Crystal & Space group & System & Method & Remark & Result \\
\hline
amorphous TiO₂–SiO₂–Sc₂O₃ (64.5 mol% TiO₂, 26.2 mol% SiO₂, 9.3 mol% Sc₂O₃) & - & - & ML-DFT-r2SCAN & a learned potential made the glass & ΔE_form -3.01 eV per atom \\
Be₂MgH₆ & P6₃/mmc & - & ML-DFT-r2SCAN & without LO-TO splitting & highest optical phonon frequency at Γ 2124 cm⁻¹ \\
amorphous Si48Na37Sr15 oxide & - & - & ML-r2SCAN+rVV10 & a learned potential made the glass & Young's modulus 54 GPa \\
In0.25Ga0.75As0.125Sb0.875/In0.4375Ga0.5625P on In0.625Al0.375As(001) & - & - & ML-HSE06 + SOC & this method failed a lab check & valence band step from the second layer to the first layer 0.97 eV \\
Sb3Au on amorphous ZrO2 & - & - & ML-DFT-r2SCAN & a learned potential made the glass & unrelaxed work of separation 0.34 J/m² \\
TlYSe₂O₈ & P3̄m1 & - & ML-DFT-r2SCAN & - & bulk modulus B 35.9 GPa \\
NaTa27O27 & P4/mmm & - & ML-DFT-r2SCAN & - & predicted electronic band gap 0.00 eV \\
Fe₂CoTe₃ (001) & Imm2 & from the bulk band edges & ML-DFT-HSE06 & - & ionization energy 5.55 eV \\